Estimates for ideal, clean interfaces

compound; theory; work of separation [J/m^2]
R-3m Ca2AsI(10-11) on I4/mmm Bi2O2Se(103); estimated r2SCAN+rVV10; 0.76